These calculated values have been blurred a little, so none is exact

When F on the O site paired with Zr replacing an Al atom in α-Al2O3 in R-3c is calculated with approximate HSE06, the ε(+2/+1) above the valence band maximum is 5.31 eV.

We ran approximate HSE06 on the Sc_Si-F_i pair in 4H-SiC and found that its binding energy (positive if they attract) (between neutral defects) is 3.05 eV.

We ran approximate r2SCAN on vacancy-assisted Ga on Sc sites (with V_Sc) with charge -3 in Sc2O3 (bixbyite) and found that its energy barrier for diffusion (excluding formation) (in all three dimensions) is 2.4 eV.

We ran approximate HSE06 on a nearest-neighbor pair of a gallium vacancy and aluminum in place of one gallium atom in InGaZnO4 in P2/m (an ordered alloy) (remark: the host may rearrange around Al_Ga–v_Ga(0); Al_Ga–v_Ga can rearrange into a lower defect; the host may rearrange around v_Ga(0); v_Ga can rearrange into a lower defect) and found that its binding energy for Al_Ga(0) + v_Ga(0) → Al_Ga–v_Ga(0) is 0.15 eV.

We ran approximate HSE06 on a nearest-neighbor pair of Sc at a Zr site and substitutional C on the O sublattice in monoclinic ZrO2 (remark: C_O(+6) may not be converged; the host may rearrange around Sc_Zr(+1)) and found that its binding energy (positive if they attract) (Fermi level at the host's own trapped hole's level) is 1.01 eV.

We ran approximate HSE06 on the Mg_Al-Si_Al pair in w-AlN and found that its pair binding energy (Mg_Al(0) + Si_Al(+1) → Mg_Al–Si_Al(+1)) is 0.12 eV.